Surrogate-model predictions

ML-estimated HSE06 predicts that the Hf_W-Ti_W pair in bulk 2H-WS2 (remark: shallow levels aren't counted) has a E(-1/-2) − E_VBM of 0.55 eV. surrogate r2SCAN predicts that vacancy-mediated vanadium diffusion on the N sublattice in rock-salt ZrN has a migration barrier of 3.75 eV. ML-HSE06 predicts that Li on Ge's site next to Zr on Ge's site in rutile GeO2 has an energy lowering upon pairing, Li_Ge(0) + Zr_Ge(0) → Li_Ge–Zr_Ge(0) of 0.48 eV. ML-r2SCAN predicts that In-site Ni with an adjacent In vacancy carrying total charge -3 in In2O3 (bixbyite) has a migration barrier of 1.88 eV. estimated DFT (r2SCAN) predicts that interstitial vanadium diffusion in Y2O3 in Ia-3, cubic (bixbyite, charge state +1) has a migration barrier of 1.79 eV. ML-predicted HSE06 predicts that the Se_O substitutional defect and In at a site normally held by Hf side by side in monoclinic HfO2 has a neutral complex dissociation energy of 1.79 eV. estimated HSE06 predicts that substitutional B on the Si sublattice next to a Si vacancy in β-Si3N4 (remark: shallow levels aren't counted) has a location of ε(+1/0) above the valence band edge of 0.4 eV. estimated HSE06 predicts that the first-neighbour pair formed by the F vacancy and substitutional Al on the Ca site in fluorite CaF2 has a complex binding energy, Al_Ca(+1) + v_F(0) → Al_Ca–v_F(+1) of 0.47 eV.